ML estimates for known or invented materials (not calculations):

BaNbO3(100)/TiSi(210) interface by ML-r2SCAN+rVV10 (remark: this method failed a lab check) -> work of separation 1.7 J/m²